* Ta₁₅Ru intermetallic in P6₃mc: ML-r2SCAN free-carrier plasma frequency 3.97 eV
* Rh3Pt5 in P4/mmm: ML-r2SCAN free-carrier plasma frequency 7.10 eV
* Sc2AgSi2 in C2/m: ML-r2SCAN free-carrier plasma frequency 2.71 eV
* Dy4AlSnAs2 in P-6m2: ML-r2SCAN free-carrier plasma frequency 3.21 eV
* TiPt5 in I4mm: ML-r2SCAN free-carrier plasma frequency 4.42 eV
* ZrNi₉Al₂ intermetallic in P4/mmm: ML-r2SCAN free-carrier plasma frequency 2.80 eV
* bismuth rhodium telluride (BiRhTe) in Pmn2₁: ML-r2SCAN free-carrier plasma frequency 1.99 eV
* Ti₃SiAs₂ in Immm: ML-r2SCAN free-carrier plasma frequency 3.77 eV
* HfIrZn in Cmcm: ML-r2SCAN free-carrier plasma frequency 4.90 eV
* ordered GdTa₁.₅Nb₁.₅Sn₅Mo in I4/mmm: ML-r2SCAN free-carrier plasma frequency 2.48 eV
* TaSc₆Sb₂As₂Se in C2/m: ML-r2SCAN free-carrier plasma frequency 2.31 eV
* Fe₂Co₃NiAl₂ intermetallic in Pn3̄m: ML-r2SCAN free-carrier plasma frequency 5.49 eV
* LaPd₂Al₃ intermetallic in F4̄3m: ML-r2SCAN free-carrier plasma frequency 3.60 eV
* La₃ZnPt₃ intermetallic in C2/m: ML-r2SCAN free-carrier plasma frequency 2.74 eV
* Au2Ni3Si in P63/mmc: ML-r2SCAN free-carrier plasma frequency 4.41 eV
* magnesium copper silicide (Mg₂Cu₉Si) in P4/mmm: ML-r2SCAN free-carrier plasma frequency 6.87 eV
* La₄SiO₂ in Cm: ML-r2SCAN free-carrier plasma frequency 1.61 eV
* barium potassium ruthenium silicide (BaKRu₂Si₂) in I4̄m2: ML-r2SCAN free-carrier plasma frequency 2.72 eV
* AgMg12Si3 in P4/mmm: ML-r2SCAN free-carrier plasma frequency 5.30 eV
* lanthanum yttrium tin arsenide (La₃Y₃Sn₈As₄) in P3m1: ML-r2SCAN free-carrier plasma frequency 2.26 eV
* ZrTi3Mn15V13Fe4 in Cmmm: ML-r2SCAN free-carrier plasma frequency 3.35 eV
* VGaGeC in P3̄m1: ML-r2SCAN free-carrier plasma frequency 3.98 eV
* PtCo₆Al₅ intermetallic in Immm: ML-r2SCAN free-carrier plasma frequency 3.53 eV
* cobalt gallium germanide (Co₂GaGe₂) in Pmmn: ML-r2SCAN free-carrier plasma frequency 3.95 eV